Q: What does ML-r2SCAN meta-GGA give for SrSiAs2 in I-42d?
A: The hole mass is 0.321 m0.

Q: What does ML-r2SCAN+rVV10 give for O3TeZr2 in #129?
A: The hole mass is 0.53 m0.

Q: What does ML-r2SCAN meta-GGA give for Cl5NORb2Ru in #62?
A: The hole mass is 13.4 m0.

Q: What does ML-r2SCAN meta-GGA give for CuLa2ScSe5 in #36?
A: The hole mass is 0.70 m0.